# Estimates from a network trained on simulations for materials that may not exist (not simulated directly)

At the ML-GW (G0W0 from r2SCAN) level, Li4Cu2AsP (Pmn2_1, No. 31) shows an estimated band gap of 1.23 eV.